Estimates for ideal, clean interfaces

crystal & functional & remark & work of separation W_sep [J m-2] \\
\hline
LaRh(010) (Cmcm) deposited on Ba₂NF(0001) (R3̄m) & surrogate r2SCAN+rVV10 & this method failed a lab check: work of separation & 0.8 \\
zirconium nitride (100) (Fm3̄m) deposited on tin(101) (I4₁/amd) & surrogate r2SCAN+rVV10 & - & 1.37 \\